| Compound | Method | Remark | Elastic modulus (E) [GPa] |
|---|---|---|---|
| Ti₂₇Zr₃₄B₂₃Al₁₆ glass | ML-r²SCAN | a learned potential made the glass; the modulus is about 15% above a fully relaxed glass's | 124 |
| Si₄₅H₁₈O₁₁N₂₆ glass (mass density 2.371 g cm⁻³) | ML-r²SCAN+rVV10 | a learned potential made the glass | 117 |
| Mo₇₂B₁₂Fe₉Hf₇ glass | ML-r²SCAN | a learned potential made the glass; the modulus is about 15% above a fully relaxed glass's | 170 |
| amorphous Sr88Ti6Se6 oxide | ML-r²SCAN+rVV10 | a learned potential made the glass | 54 |